Machine-learning estimates, not calculations

Q: What does ML-estimated HSE06 give for a defect pair of Mg substituting for Ga and K in an interstitial position in wurtzite gallium mononitride [P6_3mc]?
A: The complex binding energy (energy released on pairing) for neutral defects is 3.74 eV.

Task: estimate the surrogate HSE06 result for La on Hf's site next to interstitial Na in HfO2 [Pca21] (remark: shallow levels aren't counted).
Answer: transition level ε(+2/+1) measured from the VBM 0.47 eV

Q: What does ML-estimated HSE06 give for N on O's site next to interstitial O in beta-Ga2O3 [C2/m]?
A: The complex binding energy (energy released on pairing) for N(O)[+2] + O(i)[+1] -> (N(O)-O(i))[+3] is 1.64 eV.

Q: What does ML-HSE06 give for a defect pair of C substituting for O and Si substituting for Al in theta-aluminum(III) oxide (remark: shallow levels aren't counted)?
A: The transition level ε(+1/0) measured from the VBM is 2.8 eV.

Task: estimate the ML-HSE06 result for Mn hopping between interstitial positions in carborundum [P6_3mc] (4H, 1+ charge state).
Answer: migration barrier 3.35 eV

Task: estimate the ML-estimated HSE06 result for B hopping between interstitial positions in zirconium(IV) oxide [P2_1/c] (monoclinic, 1- charge state).
Answer: migration barrier 1.89 eV

Q: What does ML-HSE06 give for a defect pair of In substituting for Zn and W substituting for Zn in zinc blende ZnS [F-43m] (remark: shallow levels aren't counted)?
A: The transition level ε(+3/+2) measured from the VBM is 1.16 eV.

Q: What does estimated HSE06 give for a defect pair of Y substituting for Al and C in an interstitial position in wurtzite aluminium nitride?
A: The complex binding energy (energy released on pairing) for Y(Al)[0] + C(i)[+1] -> (Y(Al)-C(i))[+1] is 0.48 eV.

Q: What does estimated HSE06 give for a defect pair of F substituting for O and Ta substituting for Zr in hafnium zirconate [Pc] (ordered alloy phase)?
A: The complex binding energy (energy released on pairing) for F(O)[+1] + Ta(Zr)[−1] -> (F(O)-Ta(Zr))[0] is 0.22 eV.

Q: What does ML-HSE06 give for a defect pair of Fe in an interstitial position and O in an interstitial position in germanium-I?
A: The complex binding energy (energy released on pairing) for n-type limit, EF = Ec is 0.4 eV.

Q: What does surrogate HSE06 give for a defect pair of Mg substituting for Zn and Si substituting for In in indium gallium zinc oxide [P2/m] (ordered alloy phase)?
A: The complex binding energy (energy released on pairing) for neutral defects is 0.08 eV.

Q: What does ML-predicted HSE06 give for a defect pair of As substituting for Si and Li in an interstitial position in low quartz (silicon(IV) oxide) (remark: shallow levels aren't counted)?
A: The transition level ε(0/−2) measured from the VBM is 7.29 eV.